Estimates for ideal, clean interfaces

[ML-estimated r2SCAN+rVV10] C2/m TaSb2(001) on I-42d CdSnAs2(110) (remark: this method failed a lab check: work of separation): work per unit area to separate the interface into two free surfaces = 1.89 J/m²
[ML-estimated r2SCAN+rVV10] hexagonal MoC(101̄0) on an orthorhombic As₂O₅(100) substrate (remark: this method failed a lab check: work of separation): work per unit area to separate the interface into two free surfaces = 1.92 J/m²